an ML model of a learned potential predicts that amorphous Ge24Te76 has a density of 5.34 g/cm³.
an ML model of a learned potential gives Ge33Sb14Te43Se10 glass a density of 5.50 g/cm³.
an ML model of a learned potential predicts that Sb14Se73S13 glass has a density of 4.28 g/cm³.
an ML model of a learned potential gives amorphous Ge29As18S53 a density of 3.16 g/cm³.
an ML model of a learned potential predicts that amorphous Si92Ti4Y4 oxynitride with 6% N has a density of 2.35 g/cm³.
an ML model of a learned potential predicts that Ga7Si3Se22S68 glass has a density of 2.60 g/cm³.
an ML model of a learned potential gives Si0.97Sc0.03O1.648N0.225 glass a density of 2.36 g/cm³.
an ML model of a learned potential gives amorphous Al50As29Ta21 oxide a density of 4.24 g/cm³.
an ML model of a learned potential gives amorphous Ta45Si43La12 oxide a density of 5.02 g/cm³.
an ML model of a learned potential gives amorphous S42Te58 a density of 4.75 g/cm³.
an ML model of a learned potential predicts that Sn20Sb6Te29S45 glass has a density of 4.47 g/cm³.
an ML model of a learned potential predicts that amorphous Sb32Se68 has a density of 5.15 g/cm³.